Estimates, from a fitted model

ML-estimated forbidden gap [eV]:
LiInI₃.₈V₀.₂O₁₂, 3.68
Tb₂Ti₃Cd₃O₁₂, 3.40
Na₂CdSi₀.₀₅Ge₀.₉₅S₄, 2.95
Zn₀.₉₇Ni₀.₀₃S, 3.51
BaNb₂V₂O₁₁, 2.09
InGaCu₀.₉₂Ag₀.₀₈S₃.₅, 1.95
Sm₂Cu₅Si₂Ru₁₅S₂₂, 0.63
Rb₂Yb₂MgPt₃S₈, 1.26